Estimates, from a fitted model

Columns: ML-estimated elastic constant c12 [GPa]; ML-estimated average volume per atom [Å³ per atom]; ML-estimated incompressibility [GPa]
NiFeYBaO₅ (P4mm, #99): 120 12.7 113
Pt₃Sb₀.₉₅Ce₀.₀₅: 170 16.7 201
Gd₀.₂₅Lu₀.₇₅I₃: 9 42 15.3
DyNi₂B₂Sn (I4/mmm, #139): 100 13.4 150
SbCu₆Si₆: 72 15.4 105
CaCd: 28 28 35.2
GaIr3: 240 14.1 291
Mo₃Sb₃.₃₆Te₃.₆₄: 56 23 85
Ca₂.₉₉Zn₀.₀₁Co₁.₉₅Al₀.₀₅Si₃O₁₂: 90 10.6 166
Mo₃Mg₇: 51 19.1 75
CuF: 62 13.4 62
CsCl0.9Br0.1: 9 36 17.8
Ba₁₂B₁₄O₃₃: 54 14.8 57
Sn₅As₃S₁₂F: 15 24 25.1
WRhPt₂: 220 14.5 298
Fe0.038Al0.912O: 130 11.0 168
Mg₆CeSb₅: 31 28 42.9
Pr4Si3 (I-43d): 33 27 64
Zr₀.₅Hf₀.₅B₁₂: 130 7.8 235
AuSn₃ (Pm3̄n, #223): 54 25 66
Fe₀.₅₁Ni₃.₄₉: 150 11.0 187
Ni4InMn (P63mc): 120 12.9 149
MnFeNi: 130 12.5 125
MgV2PtO8: 77 12.7 76
YVS1.2O2.8: 63 15.4 104
NaLaH₂SeSO₉: 40 12.6 51
TiSr: 19 34 25.1
Ga₁₀Yb₁₁: 24 24 54
CuMgO₂: 120 9.6 133
Bi₀.₉₇Sb₀.₀₃: 25 35 34.3
Cr₀.₉Fe₀.₁: 90 12.0 184
SrB₈P₂F₂₀: 8 14.5 10.3